ML estimates for possibly hypothetical materials (not calculations):

ML-DFT-r2SCAN run on MgPt2Ga (space group I4/mmm) finished: shear modulus = 71 GPa
ML-DFT-r2SCAN run on Sr₂Pd₅Ga₄ (space group No. 69) finished: shear modulus = 35.0 GPa
ML-r²SCAN+rVV10 with HSE06 band edges run on orthorhombic lead(II) oxide (100)/orthorhombic lithium triborate (100) finished: valence offset (film less substrate) = 3.82 eV
ML-DFT-r2SCAN run on Te impurity in Ta at T = 800 K finished: free energy of segregation to grain boundaries = -0.93 eV
ML-DFT-r2SCAN run on Zr3Ag (space group Cmcm) finished: plasma frequency = 2.68 eV
ML-r²SCAN+rVV10 with HSE06 band edges run on Fm-3m BaF2(110) on Fm-3m YN(100) finished: valence offset (film less substrate) = -5.70 eV
ML-r²SCAN+rVV10 run on (111) Zn₇BeTeSe₇ surface (space group No. 1) finished: ionization energy = 5.89 eV
ML-r²SCAN+rVV10 with HSE06 band edges run on thallium (0001)–1L tungsten disulfide interface (remark: this method failed a lab check) finished: electron barrier = 0.28 eV